These calculated values have been blurred a little, so none is exact.

For boron substituted for germanium or silicon at the interface of Si₀.₇₅Ge₀.₂₅ grown on Si(001) (areal density 1.69 × 10¹⁴ cm⁻²) (remark: the alloy is an ordered stand-in), the energy of segregation from the silicon interior to the interface at the approximate HSE level of theory is -0.11 eV.
Going by approximate r²SCAN, the energy of segregation from the germanium interior to the interface for N_Ge at the GaAs/Ge(001) heterointerface (areal density 0.78 × 10¹⁴ cm⁻²) should be -0.48 eV.
Evaluating the segregation energy from bulk GaAs for Li as an interstitial at the interface of GaAs on Ge(001) (0.78×10¹⁴ per cm²) with approximate r²SCAN gives -0.31 eV.
The value we adopt for the approximate HSE energy of segregation from the germanium interior to the interface of N_Ge or N_Si at the Ge/Si(110) interface (areal density 1.59 × 10¹⁴ cm⁻²) (remark: another sort of site lies lower) is about -0.6 eV.
Turning to tellurium substituted for germanium or silicon at the interface of Si₀.₅Ge₀.₅ grown on Si(110) (areal density 0.6 × 10¹⁴ cm⁻²) (remark: the alloy is an ordered stand-in), the approximate r²SCAN segregation energy from bulk Si₀.₅Ge₀.₅ amounts to 0.02 eV.
